{"formula": "ZnY₂HfS₆", "sg": "C2/m, No. 12", "xc": "ML-r²SCAN+rVV10", "G [GPa]": 27.6}